Estimated by a model fitted to DFT

## cubic TaC (100)/orthorhombic TiGe₂ (111)
ML-predicted r²SCAN+rVV10 results
W_sep: 1.37 J/m2

## Pnma PtSi(101) on P4/mbm Ta3B2(100)
ML-predicted r²SCAN+rVV10 results
W_sep: 3.92 J/m2

## GeO₂ (110) (rutile structure)–TiAl (101) interface
ML-predicted r²SCAN+rVV10 results
remark: this method failed a lab check: a work of adhesion's change between two substrates
W_sep: 2.21 J/m2

## hexagonal Ti (101̄1)/orthorhombic SrSn (111)
ML-predicted r²SCAN+rVV10 results
W_sep: 2.14 J/m2

## R3m NiS(11-20) on Pm-3n Nb3Te(100)
ML-predicted r²SCAN+rVV10 results
W_sep: 3.42 J/m2

## CsCl-type PrHg (111)/cubic LaPt₂ (111)
ML-predicted r²SCAN+rVV10 results
W_sep: 3.02 J/m2

## cubic AlP (111)A/rhombohedral Sb₂Te₃ (0001)
ML-predicted r²SCAN+rVV10 results
W_sep: 0.33 J/m2

## monoclinic Li₃TaO₄ (001)/tetragonal KN₃ (001)
ML-predicted r²SCAN+rVV10 results
W_sep: 0.54 J/m2

## hexagonal HfB₂ (101̄1)/cubic Nb₃Ge (110)
ML-predicted r²SCAN+rVV10 results
W_sep: 4.37 J/m2

## Fm-3m NiSi2(110) on P63/mmc BN(0001)
ML-predicted r²SCAN+rVV10 results
remark: this method failed a lab check: work of separation
W_sep: 0.37 J/m2

## rock-salt InTe (111)/tetragonal NiF₂ (110)
ML-predicted r²SCAN+rVV10 results
remark: this method failed a lab check: work of separation
W_sep: 0.45 J/m2

## bcc Li (110)/cubic Rb₂S (110)
ML-predicted r²SCAN+rVV10 results
remark: this method failed a lab check: work of separation
W_sep: 0.49 J/m2

## tetragonal TiAlN₂ (110) [rock salt (100)]/orthorhombic Sr₂In₂O₅ (100)
ML-predicted r²SCAN+rVV10 results
remark: this method failed a lab check: work of separation
W_sep: 2.2 J/m2

## cubic YP (100)/orthorhombic NiGe (101)
ML-predicted r²SCAN+rVV10 results
W_sep: 2.06 J/m2

## C40 TaGe₂ (101̄0)/monoclinic TaS₃ (102̄)
ML-predicted r²SCAN+rVV10 results
W_sep: 1.24 J/m2

## Fddd TiSi2(001) on Pnma Sr2Ge(010)
ML-predicted r²SCAN+rVV10 results
remark: this method failed a lab check: work of separation
W_sep: 1.74 J/m2

## hexagonal Ti₂GaC (0001)/rhombohedral MgB₉N (0001)
ML-predicted r²SCAN+rVV10 results
remark: this method failed a lab check: work of separation
W_sep: 3.69 J/m2

## Fm-3m CoSi2(111) on Fm-3m YSb(100)
ML-predicted r²SCAN+rVV10 results
W_sep: 1.43 J/m2

## hexagonal WN (101̄0)/orthorhombic In₄Se₃ (100)
ML-predicted r²SCAN+rVV10 results
remark: this method failed a lab check: work of separation
W_sep: 0.62 J/m2

## R-3c Ni3C(01-12) on P63/mmc CrSb(10-10)
ML-predicted r²SCAN+rVV10 results
W_sep: 2.89 J/m2

## orthorhombic Pt₂Ge₃ (100)/α-MoGe₂ (001)
ML-predicted r²SCAN+rVV10 results
W_sep: 3.64 J/m2

## PbFCl-type LaSF (001)/orthorhombic Ba₅Sb₄ (100)
ML-predicted r²SCAN+rVV10 results
W_sep: 0.67 J/m2

## SrMoO₄ (112) (scheelite type)–AgMg (110) interface
ML-predicted r²SCAN+rVV10 results
remark: this method failed a lab check: a work of adhesion's change between two substrates
W_sep: 0.74 J/m2

## pyrochlore Bi₂Ru₂O₇ (100)/cubic CoSi (100)
ML-predicted r²SCAN+rVV10 results
W_sep: 1.93 J/m2

## rhombohedral As (0001)/cubic RbCaF₃ (100)
ML-predicted r²SCAN+rVV10 results
remark: this method failed a lab check: work of separation
W_sep: 0.27 J/m2

## TaN-terminated TaN (0001) (ε-TaN structure)–In (101) interface
ML-predicted r²SCAN+rVV10 results
remark: this method has passed no lab check, and failed one on pairs that react
W_sep: 1.25 J/m2

## kesterite Cu₂ZnGeTe₄ (001)/cubic BaZrO₃ (100)
ML-predicted r²SCAN+rVV10 results
W_sep: 1.1 J/m2

## Aem2 Ta3S2(010) on Cmcm HfGe2(001)
ML-predicted r²SCAN+rVV10 results
W_sep: 0.75 J/m2

## orthorhombic Ir₂Si (001)/rhombohedral RbTmS₂ (101̄1)
ML-predicted r²SCAN+rVV10 results
remark: this method failed a lab check: work of separation
W_sep: 1.04 J/m2

## hexagonal ZrB₂ (0001)/tetragonal CuAu (101)
ML-predicted r²SCAN+rVV10 results
W_sep: 3.8 J/m2

## cubic CoSi (111)/hexagonal Pd₂Si (0001)
ML-predicted r²SCAN+rVV10 results
W_sep: 4.26 J/m2

## tetragonal YSi₂ (001)/orthorhombic Ru₅Si₃ (100)
ML-predicted r²SCAN+rVV10 results
W_sep: 4.52 J/m2